bilayer P2SO6; ML-r2SCAN+rVV10 (remark: this method failed a lab check); work of separation: 0.230 J/m²
2L-FeNH3F3; ML-r2SCAN+rVV10 (remark: this method failed a lab check); work of separation: 0.596 J/m²
2L-CrO3; ML-r2SCAN+rVV10 (remark: this method failed a lab check); work of separation: 0.283 J/m²
2L-V2PSe2; ML-r2SCAN+rVV10 (remark: this method failed a lab check); work of separation: 0.372 J/m²